Machine-learning estimates, not calculations

compound, functional, remark, work of separation (WoS) [J/m^2]
P63/mmc Tc(0001) on Fm-3m Al(100), ML-predicted r2SCAN+rVV10, -, 4.23
Zr5Al3C(10-10) (P63/mcm)/CdSiAs2(110) (I-42d), ML-predicted r2SCAN+rVV10, this method failed a lab check: work of separation, 2.22